* monoclinic NaTcO(PO$_4$) in C2/c, Va$_{Tc}$ migration, ion charge: 2, path: the easiest: ML-r2SCAN+rVV10 on a learned potential's paths migration barrier E$_m$ 2.54 eV
* Al(111)/MgTiO$_3$(10$\bar{1}$4) interface: ML-r2SCAN+rVV10 with HSE06 band edges electron Schottky barrier 0.75 eV
* trigonal TlOsO$_3$ (thallium osmium oxide) in P$\bar{3}$1c: ML-r2SCAN and r2SCAN+rVV10 ε$_∞$ 9.0
* a-SiO$_2$/crystalline W$_3$AlC$_4$ interface: ML-r2SCAN meta-GGA (remark: a learned potential made the glass; this method failed a lab check) effective work function 4.14 eV